Approximate values: calculated results with some random noise added.

Density functional theory with approximate HSE06 + spin-orbit coupling puts the hole barrier from the first layer into the second for the Al0.6875In0.3125P/Al0.8125In0.1875P interface on a (001) GaP substrate at 0.13 eV.
Density functional theory with approximate HSE puts the binding energy (positive if they attract) (Fermi level at mid-gap) for F at an interstitial site paired with Nb substituting for Zr in m-zirconium oxide (remark: Nb_Zr–F_i can rearrange into a lower defect; F_i can rearrange into a lower defect) at 0.42 eV.
Within the approximate r2SCAN+rVV10 approximation, the work of separation for fluorite-type PtIn2(111)/rhombohedral PtTe(0001) takes the value about 0.45 J/m².
The short answer is that the approximate r2SCAN (Ansatz, on a learned potential's structure, mesh ang: 32) segregation energy per defect for a Σ27(552) grain boundary in Mo, second form, with its roomy atom taken out is about -0.52 eV.
Modelling Fm-3m PbSe(100) on P-4m2 InGaSb2(100) [zincblende (110)] with approximate r2SCAN+rVV10 with HSE06 band edges, one finds that the valence offset (film less substrate) is -0.75 eV.
Here the solute-vacancy binding energy (positive if they attract) for In migration by the vacancy mechanism in Ta (Im-3m, bcc, on Ta's site, paired with a vacancy of Ta) is given by approximate r²SCAN as about 0.26 eV.
The approximate r2SCAN+rVV10 with HSE06 band edges number for the hole barrier from the lower sheet into the upper of MgI2 on HfNCl (remark: this method failed a lab check: barrier for holes) is about -0.6 eV.
The table lists the approximate HSE transition level above valence band (+4/+2) for a vacancy on the O sublattice paired with a vacancy on the O sublattice in ordered Hf0.5Zr0.5O2 (Pc, ordered mixed crystal) as 3.39 eV.
The short answer is that the approximate r²SCAN segregation energy (from the interior of Ge) for the Br interstitial at the interface between Ge and the Si(110) substrate (sheet concentration of 1.59×10¹⁴ atoms/cm²) (remark: another sort of site lies lower) is about -0.04 eV.
